Learned estimates of DFT results for real and hypothetical materials.

When rhodium in copper at 700 K is calculated with ML-r²SCAN, the intergranular segregation free energy is -0.13 eV.
We ran ML-r²SCAN on hydrogen in tungsten at 650 K and found that its intergranular segregation free energy is -1.41 eV.
When thallium in copper at 850 K is calculated with ML-r²SCAN, the intergranular segregation free energy is -0.72 eV.
We ran ML-r²SCAN on arsenic in gold at 800 K and found that its intergranular segregation free energy is -0.38 eV.
We ran ML-r²SCAN on Hf in Cu at 650 K and found that its intergranular segregation free energy is -0.84 eV.
When iridium in nickel at 450 K is calculated with ML-r²SCAN, the intergranular segregation free energy is -0.22 eV.
When hafnium in aluminum at 850 K is calculated with ML-r²SCAN, the intergranular segregation free energy is -0.32 eV.
We ran ML-r²SCAN on lanthanum in molybdenum at 800 K and found that its intergranular segregation free energy is -2.14 eV.
We ran ML-r²SCAN on platinum in aluminum at 850 K and found that its intergranular segregation free energy is -0.55 eV.
When oxygen in copper at 650 K is calculated with ML-r²SCAN, the intergranular segregation free energy is -0.83 eV.
We ran ML-r²SCAN on niobium in cobalt at 750 K and found that its intergranular segregation free energy is -0.54 eV.
We ran ML-r²SCAN on tin in copper at 450 K and found that its intergranular segregation free energy is -0.63 eV.